Output of a DFT surrogate for known or invented materials.

formula, symmetry, system, functional, defect formation energy [eV]
SnMgAg2Te4, I-42m, "neutral missing Te atom, Te-rich limit", ML-r2SCAN+rVV10, 1.70
GaNbO4 (gallium orthoniobate), I4_1/a, "neutral missing Nb atom, Nb-rich limit", ML-r²SCAN, 15.21
Mo6YSe8, R-3, "neutral missing Y atom, Y-rich limit", ML-r2SCAN+rVV10, 4.25
Al4Ti5, P6_3/mcm, "neutral missing Al atom, Al-rich limit", ML-r²SCAN, 2.47
FeNbO4 (ferric niobate), Pbcn, "neutral missing O atom, O-rich limit", ML-r²SCAN, 4.19
Au2ZnO4, Imma, "neutral missing Zn atom, Zn-rich limit", ML-r²SCAN, 5.20
Zn5O4, P3m1, "neutral missing O atom, O-rich limit", ML-r²SCAN, 3.35
Sc2Cu3O6, R-3c, "neutral missing O atom, O-rich limit", ML-r²SCAN, 2.89
B2Cu5Te8, I-4m2, "neutral missing Cu atom, Cu-rich limit", ML-r2SCAN+rVV10, 0.58
Ba2Sb2O6, P2_1/c, "neutral missing Ba atom, Ba-rich limit", ML-r2SCAN+rVV10, 6.66
RbK3F4, Fm-3m, "neutral missing K atom, K-rich limit", ML-r2SCAN+rVV10, 6.63
FeK4Te3, P2_13, "neutral missing Fe atom, Fe-rich limit", ML-r2SCAN+rVV10, 0.68
Bi5HgNa6, Cmmm, "neutral missing Na atom, Na-rich limit", ML-r2SCAN+rVV10, 1.27
ZrAgRbSe2S, P2_1/m, "neutral missing Ag atom, Ag-rich limit", ML-r2SCAN+rVV10, 0.58
CuCoScSi2, Pm, "neutral missing Cu atom, Cu-rich limit", ML-r²SCAN, 1.17
Pt2AgSeTe2, C2/m, "neutral missing Ag atom, Ag-rich limit", ML-r2SCAN+rVV10, 0.49
Ag2MnScSr2, I4, "neutral missing Sr atom, Sr-rich limit", ML-r²SCAN, 1.74
Ni3Rh, I4/mmm, "neutral Ni vacancy, Ni-rich", ML-r²SCAN, 1.47
Ba3Sn2O7, Cmcm, "neutral Sn vacancy, Sn-rich", ML-r²SCAN, 9.73
Sc10Se9S3, Imma, "neutral missing S atom, S-rich limit", ML-r²SCAN, 4.48
IrScMnO6, P-31c, "neutral missing Mn atom, Mn-rich limit", ML-r2SCAN+U, 7.14
Pd2Th2NdP4, C2/m, "neutral missing Th atom, Th-rich limit", ML-r²SCAN, 5.45
Mn2HgO4, I4_1/amd, "neutral missing O atom, O-rich limit", ML-r2SCAN+U, 2.66
Ca2InGe2, P4/mbm, "neutral Ge vacancy, Ge-rich", ML-r²SCAN, 1.07
C3O2Ru3, I4/mmm, "neutral missing C atom, C-rich limit", ML-r2SCAN+rVV10, 0.53
Au2Ru13Pd26Cu4, P2/m, "neutral missing Cu atom, Cu-rich limit", ML-r²SCAN, 0.97
RhAlO3, I4/mcm, "neutral missing Al atom, Al-rich limit", ML-r²SCAN, 7.92
TcV3B4, Imm2, "neutral missing vanadium atom, V-rich limit", ML-r²SCAN, 3.48
Cu2GdO4, C2/c, "neutral missing O atom, O-rich limit", ML-r²SCAN, 2.59
NbTa2FeBa4O12, R-3m, "neutral missing O atom, O-rich limit", ML-r²SCAN, 6.14
C13H16S5, P2_1, "neutral missing H atom, H-rich limit", ML-r²SCAN, 1.30
Zn4V4Sr3, Immm, "neutral missing Sr atom, Sr-rich limit", ML-r²SCAN, 2.02